Machine-learning estimates, not calculations

[surrogate r²SCAN+rVV10] P63/mmc Lu(0001) on I4/m Nb5Se4(110): work of separation W_sep = 2.34 J/m^2
[surrogate r²SCAN+rVV10] TiIr3(111) [Pm-3m] on a Hf2Si(001) [I4/mcm] substrate: work of separation W_sep = 5.21 J/m^2